Machine-learning estimates, not calculations

Compound, Method, Remark, Result
gold(111)/thorium dioxide (111), ML-r²SCAN+rVV10, this method failed a lab check: a work of adhesion's change between two substrates, reversible work per unit area to separate the interface into two free surfaces 0.74 J/m²
Al3Sc(111)/Mg-terminated magnesium diboride (0001), ML-r²SCAN+rVV10, "this method has passed no lab check, and failed one on pairs that react", reversible work per unit area to separate the interface into two free surfaces 2.04 J/m²
nickel(111)/magnesium carbonate (10−14), ML-r²SCAN+rVV10, this method failed a lab check: a work of adhesion's change between two substrates, reversible work per unit area to separate the interface into two free surfaces 0.66 J/m²
hexagonal KSnAs(10-10) covered by hexagonal Y5Ge3(10-10), ML-r²SCAN+rVV10, this method failed a lab check: work of separation, work per unit area to separate the interface into two free surfaces 1.65 J/m²
rhombohedral rhodium trifluoride (0001) covered by tetragonal zinc germanium phosphide (110), ML-r²SCAN+rVV10, -, work per unit area to separate the interface into two free surfaces 2.28 J/m²
Fm-3m Cu(110) on Pm-3m TiRe(111), ML-r²SCAN+rVV10, -, work per unit area to separate the interface into two free surfaces 4.06 J/m²
R-3m KLaTe2(0001) on Fm-3m Rb2Se(111), ML-r²SCAN+rVV10, -, work per unit area to separate the interface into two free surfaces 0.37 J/m²
Fm-3m Au(111) on Cmcm YGe3(021), ML-r²SCAN+rVV10, -, work per unit area to separate the interface into two free surfaces 2.05 J/m²